Formula; Space group; Case; Functional; Remark; Transition level above valence band (+1/0) [eV]
monoclinic InGa2Te3; No. 12; native In interstitial (In(i)); ML-hybrid DFT (HSE06); further charges may be stable; 1.3
Cs4MgBi2; R-3m; Li on Mg's site; ML-hybrid DFT (HSE06); further charges may be stable; 0.2
rhombohedral TlAc2PaS6; No. 146; Pa vacancy (V(Pa)); ML-hybrid DFT (HSE06); further charges may be stable; 0.6
tetragonal NbO(AsO4); No. 85; As on the Nb site (As(Nb)); ML-hybrid DFT (HSE06); further charges may be stable; 1.6
orthorhombic TiSn3O8; No. 71; Br on the O site (Br(O)); ML-hybrid DFT (HSE06); further charges may be stable; 3.2
LiNbO3-type magnesium metastannate; -; H at an interstitial site (H(i)); ML-hybrid DFT (HSE06); further charges may be stable; 4.1
orthorhombic Bi8Te3Se6S3; No. 26; S vacancy (V(S)); ML-hybrid DFT (HSE06); further charges may be stable; 1.1
ScInSe2; R3m; Zr on Sc's site; ML-r2SCAN+rVV10 with HSE06 band edges; further charges may be stable; 0.3
triclinic Pr5Si2O8(SeO3)3F; No. 2; H at an interstitial site (H(i)); ML-r2SCAN with HSE06 band edges; "further charges may be stable; 4f levels left out"; 3.3
trigonal hafnium molybdate; No. 163; In at an interstitial site (In(i)); ML-hybrid DFT (HSE06); further charges may be stable; 4.1
monoclinic Cs2HgGeTe4; No. 15; Ba on the Cs site (Ba(Cs)); ML-hybrid DFT (HSE06); further charges may be stable; 1.1
K3GeTe3; C2/m; interstitial H; ML-DD-RSH-CAM; further charges may be stable; 1.6
SrBO2; I-42d; interstitial H; ML-hybrid DFT (HSE06); further charges may be stable; 1.2
Sc2S3; Ia-3; F on S's site; ML-DD-RSH-CAM; further charges may be stable; 2.8
monoclinic magnesium metasilicate; No. 15; F on the O site (F(O)); ML-hybrid DFT (HSE06); further charges may be stable; 5.6
Sr2MgBiSb; Cmc21; Sc on Sr's site; ML-hybrid DFT (HSE06); further charges may be stable; 1.1
hexagonal Sm4AlGa3S12; No. 173; Ga vacancy (V(Ga)); ML-hybrid DFT (HSE06); "further charges may be stable; 4f levels left out"; 1.1
alpha-La2WO6; -; Cr on the W site (Cr(W)); ML-r2SCAN with HSE06 band edges; further charges may be stable; 1.3
orthorhombic CsKS; No. 62; native K interstitial (K(i)); ML-hybrid DFT (HSE06); further charges may be stable; 3.4
monoclinic SrYTiN3; No. 15; native Ti interstitial (Ti(i)); ML-r2SCAN with HSE06 band edges; further charges may be stable; 2.4
rhombohedral Sr6CaHf(BO3)6; No. 148; Nb on the Hf site (Nb(Hf)); ML-hybrid DFT (HSE06); further charges may be stable; 3.3
rhombohedral Co2Ge3S3; No. 148; native S interstitial (S(i)); ML-r2SCAN+rVV10 with HSE06 band edges; further charges may be stable; 0.1
monoclinic Zn2Ge3O8; No. 9; O vacancy (V(O)); ML-DD-RSH-CAM; further charges may be stable; 4.1
AgAlO2; Pna21; F on O's site; ML-DD-RSH-CAM; further charges may be stable; 3.6